Estimates from a network trained on simulations for real and hypothetical materials (not first-principles results).

With ML-r2SCAN, we obtain for orthorhombic Y2Sc6Al6Au15 (#46) an unscreened Drude plasma frequency ħω_p of 2.9 eV.

With ML-r2SCAN, we obtain for Ca2NiF6 (P42/mnm) an energy offset ΔE to the next same-spin valence band of 0.00 eV.

With ML-r²SCAN+rVV10, we obtain for Ca3Rh (Cmcm) (remark: probably metallic, and in good metals electrons carry most of the heat) a theoretical minimum κ_L of 0.50 W m⁻¹ K⁻¹.

With ML-r²SCAN+rVV10, we obtain for Rh(111) on NiGe(210) (MnP structure) an equilibrium interfacial distance d_0 of 1.8 angstrom.

Calculations on FrNiTeO6 (P312) with ML-r²SCAN+U yield a phonon free energy F_ph(1000 K) of -226 meV/atom.

Calculations on monoclinic SrTcO4Br (#12) with ML-r2SCAN yield an electron DOS effective mass of 6 mₑ.

With ML-r2SCAN, we obtain for tetragonal ZnAlCrS4 (#91) (for T = 300 K) a median group velocity of heat-carrying phonons of 3.6 km/s.

Calculations on monoclinic C6H16I2Bi2Pt (#15) with ML-r²SCAN+SOC yield a valence-band spin-splitting energy of 0.0 meV.